In place of calculations or measurements, all entries below give a machine-learned model's estimate of what the named method would yield. Some random noise has been added.

The ML-predicted HSE06 hybrid DFT result for the binding energy of the complex for neutral pair from neutral constituents (positive means attraction) of the Pd_Ge-As_Ge associate in diamond-cubic germanium (Fd-3m) is 1.3 eV.
For the interfacial work of separation (both surfaces relaxed, impurity retained by the one that binds it more strongly) for Pt(111) on Ti-terminated 211 MAX-structured Ti2AlC(0001) with B at 0.56 monolayer coverage between them (remark: this method has passed no lab check, and failed one on pairs that react), the ML-predicted r2SCAN+rVV10 value is 5.4 J m⁻².
The ML-predicted r2SCAN+rVV10 functional places the relaxed adhesion energy (work per area to split the interface, minimized over which surface keeps the impurity) for fluorite-structured ThO2(111) covered first with 7.4 atoms/nm² of N and then with Rh(001) (remark: this method failed a lab check: a work of adhesion's change between two substrates) at 1.05 J m⁻².
Note that the ML-predicted HSE06 hybrid DFT E_bind (positive if bound) for neutral pair from neutral constituents for Sb_Ga–Crᵢ in beta-gallium sesquioxide (#12) is about -0.3 eV.
Note on a nearest-neighbor Pt_i–C_Al pair in alpha-alumina (#167): binding energy (energy cost of separating the pair) for neutral defects with ML-predicted HSE06 hybrid DFT is 4.8 eV.
Modelling the Pd interstitial at the interface between Au and Si(001) (remark: an idealized interface) with ML-predicted r2SCAN meta-GGA, one finds that the interface segregation energy (referenced to the dopant inside the semiconductor, negative if the best interface site attracts it) is -0.6 eV.
For the Eb (neutral defects, energy released on pairing) of Hf on Si's site next to interstitial W in 3C-SiC (F-43m), ML-predicted HSE06 hybrid DFT yields 0.5 eV.
Based on ML-predicted HSE06 hybrid DFT, the binding energy of the complex (neutral defects, energy cost of separating the pair) for F on Ge's site next to interstitial Co in diamond-cubic Ge (Fd-3m) is estimated at about 1.8 eV.
The short answer is that the ML-predicted r2SCAN meta-GGA interfacial work of separation for the Ir(001)/rutile-structured IrO2(110) interface after the addition of B at a coverage of 0.18 ML (remark: not checked against measurements) is about 2.11 J m⁻².
ML-predicted r2SCAN+rVV10 relaxed work of adhesion for an interface holding 3.2e14 atoms/cm² of Cl between CuAu(101) and SiC(10-10) (4H type) (remark: this method failed its lab check): 1.4 J m⁻².
For a system consisting of W(110) in contact with TaN(110) (rock salt type) across an interface containing 1.3e15 atoms/cm² of S (remark: this method has passed no lab check, and failed one on pairs that react), the ML-predicted r2SCAN+rVV10 work of separation (relaxed, with the impurity staying on whichever surface gives the lower energy) is 3.04 J m⁻².
What does ML-predicted r2SCAN meta-GGA give for the interfacial segregation energy (energy at the preferred interface site, taking the semiconductor interior as zero) of one Zr atom in an interstitial position at the Ti3Pt5/Si(110) interface (remark: an idealized interface)? -3.1 eV.
For reference, the ML-predicted HSE06 hybrid DFT pair dissociation energy (energy needed to split the neutral pair into isolated neutral defects) for the 1NN complex of a single Sb atom replacing S with an extra Mn atom on the monolayer in single-layer WS2 is 1.9 eV.
The ML-predicted r2SCAN+rVV10 value of the relaxed work of separation for Rh(001) on Si3N4(0001) (β-silicon nitride type) with 0.80 ML of H trapped beneath the film (remark: this method failed its lab check) is 1.71 J m⁻².
The value we adopt for the ML-predicted r2SCAN meta-GGA segregation energy (minimum dopant energy over interface sites minus its energy within the semiconductor) of one B atom in an interstitial position at the interface of Si(001) with an overlayer of HfMo2 (remark: an idealized interface) is about -3.4 eV.
